Th3SiBi2 in P-3m1 | ML-r2SCAN | absorption of a small sphere in water (400 to 700 nm) 11 μm²/μm³
TlAgSr2S4 in Cc | ML-r2SCAN | hole mass (along c) 0.7 m_e
NaW2O5(AsO4) in P2_12_12_1 | ML-r2SCAN | formation energy with spin-orbit coupling -2.1 eV/atom
Gd2Ti2O7(110) [Fd-3m]/YScO3(001) [Pnma] interface | ML-r2SCAN+rVV10 with HSE06 band edges (remark: 4f levels left out) | conduction offset (film less substrate) -2.5 eV
CoBe4Bi in P-6m2 | ML-r2SCAN | net moment 0.00 μB/atom
Nd(BrO3)3 in P21/c | ML-HSE06 (remark: 4f levels left out) | predicted band gap with spin-orbit coupling 5.6 eV
Na6NiF8 in Fm-3m | ML-r2SCAN+U | universal anisotropy index 0.10
ScRhO3 in Pnma, neutral vacant O site, O-rich | ML-r2SCAN | change of net moment 0.0 μB
Rh2AuCo4 in R-3m | ML-r2SCAN | predicted band gap with spin-orbit coupling 0.0 eV
Ca2Ag3In in Pmm2 | ML-r2SCAN | unscreened plasma energy of free electrons 5.2 eV
CaW2O6 in P-31m | ML-r2SCAN | vibrational free energy (1000 K) -224 meV/atom
SrGa3 in P6_3/mmc | ML-r2SCAN | resistivity times mean free path along worst axis 25 ×10⁻¹⁶ Ω m²